Approximate values from a learned model for real and hypothetical materials (not calculations).

compound  functional  ρ_mass [g/cm³]
amorphous SiLaYON (22.8 at.% Si, 9.5 at.% La, 5.7 at.% Y, 49.7 at.% O and 12.4 at.% N)  an ML model of a learned potential  4.10
amorphous Ge33As8Te59  an ML model of a learned potential  5.29
amorphous Te-Ge-As (28 at.% Ge and 15 at.% As, balance Te)  an ML model of a learned potential  5.22
amorphous lanthanum magnesium titanium silicon oxide (La0.56Mg0.32Ti0.07Si0.05O1.4)  an ML model of a learned potential  5.15
amorphous tantalum silicon aluminum yttrium oxide (Ta0.37Si0.32Al0.25Y0.06O2.03)  an ML model of a learned potential  4.48
amorphous silicon titanium aluminum oxide (Si0.63Ti0.19Al0.18O1.91)  an ML model of a learned potential  2.44
amorphous Si73Al18La9 oxide  an ML model of a learned potential  2.65
amorphous As-Po (46 at.% Po, balance As)  an ML model of a learned potential  5.37
amorphous silicon tantalum strontium oxide (Si0.64Ta0.26Sr0.1O2.03)  an ML model of a learned potential  3.80
amorphous Se-Sb-As-Si (11 at.% Sb, 7 at.% As and 4 at.% Si, balance Se)  an ML model of a learned potential  4.36
amorphous aluminum tantalum gallium oxide (Al0.46Ta0.33Ga0.21O1.83)  an ML model of a learned potential  5.04
amorphous Ge-Se-Sb-Te (29 at.% Se, 24 at.% Sb and 12 at.% Te, balance Ge)  an ML model of a learned potential  5.21
amorphous Ge-Ga-Si (28 at.% Ga and 24 at.% Si, balance Ge)  an ML model of a learned potential  4.57
amorphous Sb53S26Se14Te7  an ML model of a learned potential  5.12
amorphous Sb-Se-Si-S (28 at.% Se, 16 at.% Si and 16 at.% S, balance Sb)  an ML model of a learned potential  4.24
amorphous Te-Se-Ga-Sb (40 at.% Se, 10 at.% Ga and 6 at.% Sb, balance Te)  an ML model of a learned potential  5.21
amorphous As70Y30 oxynitride with 24% N  an ML model of a learned potential  4.52
amorphous Si-Y-Al-O (cation ratio Si:Y:Al = 80:11:9)  an ML model of a learned potential  2.51
amorphous Si71Al23Ti6 oxide  an ML model of a learned potential  2.29
amorphous Si70Sc20Ti10 oxide  an ML model of a learned potential  2.48
amorphous Ge29Si13Te41Se17  an ML model of a learned potential  4.63
amorphous magnesium silicon oxide (Mg0.54Si0.46O1.46)  an ML model of a learned potential  2.66
amorphous Te-Si-Se (27 at.% Si and 9 at.% Se, balance Te)  an ML model of a learned potential  4.33
amorphous silicon tantalum oxide (Si0.52Ta0.48O2.24)  an ML model of a learned potential  4.42
amorphous As-Se-Sb (48 at.% Se and 3 at.% Sb, balance As)  an ML model of a learned potential  4.35
amorphous SiTiON (21.1 at.% Si, 13.5 at.% Ti, 57.5 at.% O and 7.8 at.% N)  an ML model of a learned potential  2.88
Ga-Si-Sb glass (11 at.% Si and 10 at.% Sb, balance Ga)  an ML model of a learned potential  4.80
amorphous Te-Sb-Ge-S (21 at.% Sb, 20 at.% Ge and 8 at.% S, balance Te)  an ML model of a learned potential  5.48
amorphous AlSiSrON (20.7 at.% Al, 16.8 at.% Si, 2.4 at.% Sr, 46.3 at.% O and 13.8 at.% N)  an ML model of a learned potential  2.89
amorphous S-Si-Ge (19 at.% Si and 4 at.% Ge, balance S)  an ML model of a learned potential  1.79
amorphous Se-Ge-Te-Ga (25 at.% Ge, 22 at.% Te and 6 at.% Ga, balance Se)  an ML model of a learned potential  4.55
amorphous Si70Al24La6 oxynitride with 21% N  an ML model of a learned potential  2.85